- K<sub>2</sub>Ca<sub>2</sub>In<sub>3</sub>Bi<sub>3</sub>Sb (Pnma), neutral missing In atom, In-rich growth conditions: ML-r2SCAN+rVV10 ΔE<sub>f</sub> 0.78 eV